About these data: all values are estimated by a machine-learned model of the named method and are neither calculated nor measured. Some random noise has been added.

System: the AgMg(110)-on-IrO2(100) (rutile structure) interface carrying N at a coverage of 0.58 ML (remark: this method has passed no lab check, and failed one on pairs that react); functional: ML-predicted r2SCAN+rVV10; relaxed separation work (lower of the values for leaving the impurity on the film or on the substrate): about 2.7 J/m2.
Result for MoO2(100) (tugarinovite structure) covered first with 1.1e15 atoms/cm² of B and then with Cu(111) (remark: this method has passed no lab check, and failed one on pairs that react), ML-predicted r2SCAN+rVV10 level, work of separation (relaxed separated slabs minus the joined interface, per unit area, with the impurity on its preferred side): about 2.2 J/m2.
For the work of separation after relaxation of the W(110)/orthorhombic perovskite-type CaZrO3(001) junction incorporating O at a coverage of 2/3 ML (remark: this method failed a lab check: a work of adhesion's change between two substrates), ML-predicted r2SCAN+rVV10 yields about 2.0 J/m2.
The entry for the Co(0001)/WO3(001) (monoclinic tungsten trioxide structure) boundary decorated with F at 0.67 monolayer coverage (remark: this method failed a lab check: a work of adhesion's change between two substrates) records the ML-predicted r2SCAN+rVV10 relaxed work of adhesion as 0.4 J/m2.
As for Sn(100) deposited over 9.1 F atoms per square nanometre on RuB2(110) (ruthenium diboride structure) (remark: this method has passed no lab check, and failed one on pairs that react), the interfacial work of separation with ML-predicted r2SCAN+rVV10 comes out at 0.5 J/m².
[ML-predicted r2SCAN] The relaxed film-substrate work of separation for an overlayer of Rh(111) on corundum-type In2O3(0001) with 11.5 atoms/nm² of Cl at the buried interface (remark: not checked against measurements) is 0.3 J/m².
Result for the Ir(001)-on-fluorite-type CaF2(111) interface carrying 3.9e14 C atoms per square centimetre (remark: this method failed a lab check: a work of adhesion's change between two substrates), ML-predicted r2SCAN+rVV10 level, relaxed separation work (lower of the values for leaving the impurity on the film or on the substrate): 0.52 J/m2.
